Q: What does ML-r2SCAN meta-GGA give for a neutral Ti-site vacancy in trigonal Sc3Ti4 in P3, trigonal (Ti-rich)?
A: The E_form is 1.7 eV.